formula & symmetry & theory & Pugh's ratio B/G \\
\hline
YTiZn4 & F-43m & ML-r²SCAN & 1.6 \\